ML-r2SCAN+rVV10 predicts that a Nb(111)/perovskite CaSnO3(100) stack, lattice match 3 (remark: this method failed a lab check) has a work per unit area to separate the interface into two free surfaces of 3.3 J/m^2. ML-HSE06 gives AuCoSe4 in P21/c, no. 14 a predicted band-gap energy of 0.0 eV. ML-r2SCAN predicts that MgRu7Pd3 in P4/nmm, no. 129 has a G of 110 GPa. ML-r2SCAN predicts that AlGaGeTeS in P21/m, no. 11 has a predicted band-gap energy of 0.8 eV. ML-r2SCAN with HSE06's shift predicts that amorphous Te70Nb21Pb9 oxide (remark: a learned potential made the glass; this method failed a lab check) has a predicted Tauc bandgap E_g of 3.6 eV. ML-r2SCAN+rVV10 gives a-Al0.54La0.34Ti0.12O1.56 (remark: a learned potential made the glass) a formation energy of -3.4 eV per atom. ML-r2SCAN with HSE06 band edges gives Co on Zn's site in ZnGa4As4S in R3m (in the growth that favours it most) (remark: further charges may be stable) a formation energy ΔE_f with the Fermi level at the center of the bandgap of 0.4 eV. ML-r2SCAN+rVV10 gives MnCuSb6 in Amm2, no. 38 a predicted band-gap energy of 0.0 eV.